Estimates for ideal, clean interfaces

Within ML-estimated r2SCAN+rVV10, L21 Co2FeAl(111) on a tetragonal silver aluminum selenide (110) substrate (remark: this method failed a lab check: work of separation) is found to have a work of separation of 2 J m-2.
rock-salt erbium arsenide (100) on a trigonal neodymium oxyselenide (01-11) substrate was studied in ML-estimated r2SCAN+rVV10 (remark: this method failed a lab check: work of separation), where its work of separation equals 1.14 J m-2.
rhombohedral Ba2BiSbO6(11-20) on a zinc-blende aluminum antimonide (110) substrate was studied in ML-estimated r2SCAN+rVV10, where its work of separation equals 1.61 J m-2.
cubic dititanium carbide (100) on a monoclinic zirconium trisulfide (001) substrate was studied in ML-estimated r2SCAN+rVV10 (remark: this method failed a lab check: work of separation), where its work of separation equals 3.02 J m-2.
P63/mmc Ti(0001) on P6422 TaSi2(0001) was studied in ML-estimated r2SCAN+rVV10, where its work of separation equals 4.84 J m-2.
Fm-3m HfC(100) on I4/mmm TiAl3(112) was studied in ML-estimated r2SCAN+rVV10, where its work of separation equals 2.38 J m-2.
P6/mmm TiB2(10-12) on I4/mmm Y2BiO2(001) was studied in ML-estimated r2SCAN+rVV10, where its work of separation equals 2.71 J m-2.
Within ML-estimated r2SCAN+rVV10, cubic HfW2(100) on a tantalum nitride (10-11) (P-62m) substrate is found to have a work of separation of 4.55 J m-2.
bcc niobium(110) on a cubic calcium selenide (100) substrate was studied in ML-estimated r2SCAN+rVV10 (remark: this method failed a lab check: work of separation), where its work of separation equals 1.1 J m-2.
fcc thorium(111) on an α-MoGe2(001) substrate was studied in ML-estimated r2SCAN+rVV10, where its work of separation equals 3.64 J m-2.
hexagonal Pt2Si3(0001) on a tetragonal yttrium tetraboride (100) substrate was studied in ML-estimated r2SCAN+rVV10, where its work of separation equals 2.95 J m-2.
cubic sodium chloride (100) on a tetragonal PZT 50/50 (100) [perovskite (110)] substrate was studied in ML-estimated r2SCAN+rVV10, where its work of separation equals 0.62 J m-2.
Within ML-estimated r2SCAN+rVV10, rocksaline MgMoN2(0001) on a monoclinic manganese phosphorus trisulfide (001) substrate is found to have a work of separation of 0.97 J m-2.
Within ML-estimated r2SCAN+rVV10, R-3c Ga2O3(01-12) on R-3 MgPdF6(01-12) is found to have a work of separation of 0.77 J m-2.
Within ML-estimated r2SCAN+rVV10, tetragonal chromium dioxide (110) on a cubic lead selenide (110) substrate (remark: this method failed a lab check: work of separation) is found to have a work of separation of 1.06 J m-2.
Within ML-estimated r2SCAN+rVV10, P6/mmm YGa2(0001) on Pnma Ni3B(010) is found to have a work of separation of 3.71 J m-2.